Estimated by a model fitted to DFT

- ferroelectric orthorhombic HfO2, single Sn atom replacing Hf as a nearest neighbour of substitutional La on the Hf site: surrogate HSE06 energy gain upon La_Hf(-1) + Sn_Hf(0) → La_Hf–Sn_Hf(-1) 0.16 eV